These calculated values have been blurred a little, so none is exact.

The approximate r2SCAN+rVV10 with HSE06 band edges prediction for the hole injection barrier of a WSi₂(101) contact to YF₃(010) (remark: this method failed a lab check: a barrier's change between two metals on one substrate) is about 6.21 eV.
In this work, the Eb (neutral defects, positive = bound) for a Hf-for-In substitution paired with a Ga antisite on the Zn site in InGaZnO₄ (IGZO) (P2/m, no. 10, ordered alloy phase) at the approximate HSE06 level is -0.17 eV.
With the approximate HSE06 functional, the Em (3D) for In migration by the interstitial mechanism in BN (F-43m, zinc-blende, charge +3) (remark: In r2SCAN a form with the displaced host atom further from the guest, or the host further rearranged, lies up to 0.3 eV below the lowest compact form) works out to 4.9 eV.
We consider a B vacancy paired with a C-for-B substitution in cubic boron nitride, for which the approximate HSE06 Eb (neutral defects, positive = bound) is 4.4 eV.
Here the conduction band lineup (second layer measured from the first layer) for In₀.₂₅Al₀.₇₅As₀.₁₂₅P₀.₈₇₅/InGaP (In content 43.75%) grown on GaAs(001) is given by approximate HSE06 + SOC as about 0.3 eV.
Approximate HSE06 Eb (neutral defects, positive = bound) for a S-for-O substitution paired with an Al-for-Si substitution in alpha-quartz silica (P3₂21, no. 154): about 1.9 eV.
The approximate HSE06 + SOC data give the conduction band lineup (second layer measured from the first layer) for HgMgS (Hg content 31.25%)/InAlP (In content 62.5%) grown on Hg₀.₃₁₂₅Mg₀.₆₈₇₅S(110) (remark: this method failed a lab check: barrier for electrons) as 0.5 eV.
Our approximate PBE0 estimate of the Eb ((Sr_La–Y_La)⁰ from Sr_La⁰ + Y_La⁰, positive = bound) for an Y-for-La substitution paired with a Sr-for-La substitution in hexagonal lanthanum oxide (P-3m1, no. 164) is 0.62 eV.
Based on approximate r2SCAN, the (0/−3) level relative to the valence band maximum for Na on Sr's site next to a vacancy of Sr in tetragonal SrTiO3 (I4/mcm) (remark: sensitive to the host's soft mode; the perfect host can distort, which the reference lacks; the host may rearrange around Na_Sr–v_Sr(0)) is estimated at -0.60 eV.
For a system consisting of a SnS/arsenene heterobilayer (remark: this method failed a lab check: barrier for holes), the approximate r2SCAN+rVV10 with HSE06 band edges valence band lineup (bottom layer measured from the top layer) is about -1.0 eV.
System: a PtSi(101)/SrAl₄O₇(110) junction (remark: this method failed a lab check: work of separation); functional: approximate r2SCAN+rVV10; interface separation energy: 1.4 J/m^2.
Density functional theory with approximate r2SCAN puts the free energy change per solute atom on segregation from the bulk to grain boundaries for Ta alloyed with Sb (T = 750 K) at -0.8 eV.
